Output of a DFT surrogate (not calculations):

Calculations on Ba(110) on YF3(010) (β-YF3 structure) with ML-r2SCAN+rVV10 (remark: this method failed a lab check) yield a work of separation (WoS) of 0.48 J/m². Calculations on Hf(0001)/YAlO3(100) with ML-r2SCAN+rVV10 (remark: this method failed a lab check) yield a work of separation (WoS) of 2.14 J/m². With an ML model of a dielectric-dependent hybrid+SOC, we obtain for the Sr0.5Ba0.5HfO3/CaZrO3 interface grown on NdGaO3(001) (remark: this method failed a lab check) a valence band step from CaZrO3 to Ba0.5Sr0.5HfO3 of 0.00 eV. With ML-r2SCAN meta-GGA, we obtain for hexagonal Ca3Sc3Ag6Sn2 (space group P6_3mc) a ρ(300 K) of 77 μΩ-cm. Calculations on a Ta3W electrode on amorphous HfSiO4 with ML-r2SCAN meta-GGA (remark: a learned potential made the glass) yield a work per unit area to separate the interface without relaxation of 2.27 J/m². Calculations on the cubic PdPbSi (210) surface (space group P2_13) with ML-r2SCAN meta-GGA yield a work function Φ of 4.25 eV. With ML-r2SCAN+rVV10, we obtain for amorphous GaO0.782N0.479 (remark: a learned potential made the glass) a volumetric mass density of 5.29 g cm⁻³. Calculations on Sr5SbSe2 (space group I4/mmm) with ML-r2SCAN+rVV10 yield a heat of formation of -1.50 eV/atom. Calculations on V_S in tetragonal Ce4PuS10 (space group I4/m) (under the most favorable growth conditions for the defect) with ML-r2SCAN with HSE06 band edges (remark: further charges may be stable) yield a defect formation energy at mid-gap of 0.21 eV. Calculations on orthorhombic K3TaO(AsO4)2 (space group Pnma) with ML-r2SCAN meta-GGA yield an estimated E_g of 4.25 eV. With ML-r2SCAN meta-GGA, we obtain for the tetragonal Rb2FeAsSe4 (100) surface (space group I-4) an ionization energy of 5.02 eV. Calculations on Co(0001)/CaMoO4(112) with ML-r2SCAN+rVV10 with HSE06 band edges yield a Schottky barrier height for electrons of 0.75 eV. With ML-r2SCAN meta-GGA, we obtain for tetragonal SrPdMg6 (space group P4/mmm) a B_0 of 38.6 GPa. With ML-r2SCAN meta-GGA, we obtain for monoclinic Cu5Zn4W3O18 (space group C2/c) a B_0 of 129 GPa. With ML-r2SCAN+U, we obtain for tetragonal Lu2CuO4 (space group I4/mmm) a B_0 of 168 GPa. Calculations on amorphous 81.7HfO2·18.3In2O3 with ML-r2SCAN+rVV10 (remark: a learned potential made the glass) yield an elastic modulus of 135 GPa.